Surrogate-model predictions

formula; space group; system; method; remark; thermodynamic +7/+5 level above the valence band [eV]
monoclinic HfO2; P21/c; F on O's site next to Si on O's site; ML-estimated HSE06; shallow levels aren't counted; 1.79